These calculated values have been blurred a little, so none is exact.

The approximate r2SCAN data give the intergranular segregation free energy for Ge in Rh at 850 K as -0.53 eV.
System: Pt solute in Ag at 450 K; functional: approximate r2SCAN; intergranular segregation free energy: about -0.1 eV.
Q: What is the approximate r2SCAN intergranular segregation free energy for Ba in W at 450 K? A: -3.14 eV.
We consider Ca solute in Ta at 900 K, for which the approximate r2SCAN intergranular segregation free energy is about -1.54 eV.
Property: intergranular segregation free energy; system: Si solute in hcp Co at 850 K; approximate r2SCAN value: about -0.55 eV.
Applied to In in Ir at 400 K, approximate r2SCAN gives the intergranular segregation free energy as about -0.58 eV.
Approximate r2SCAN | Se in Ta at 600 K | intergranular segregation free energy | -2.92 eV
The table lists the approximate r2SCAN intergranular segregation free energy for Na solute in Al at 400 K as about -0.78 eV.
At the approximate r2SCAN level, the intergranular segregation free energy for Cr in Ti at 450 K is about 0.0 eV.
For La solute in Ag at 500 K, we find the approximate r2SCAN intergranular segregation free energy to be -1.05 eV.
According to approximate r2SCAN, the intergranular segregation free energy for Ag in Ni at 700 K equals -0.70 eV.
When Ti solute in Ni at 900 K is treated with approximate r2SCAN, the intergranular segregation free energy is -0.44 eV.
The approximate r2SCAN prediction for the intergranular segregation free energy of Li solute in Au at 500 K is -0.15 eV.
Approximate r2SCAN intergranular segregation free energy for Se solute in Pt at 750 K: about -0.82 eV.
When Ca in Ti at 500 K is treated with approximate r2SCAN, the intergranular segregation free energy is -0.5 eV.
The approximate r2SCAN number for the intergranular segregation free energy of Tl solute in Co at 700 K is about -1.18 eV.
The approximate r2SCAN data give the intergranular segregation free energy for Ta in Ir at 650 K as about -0.3 eV.
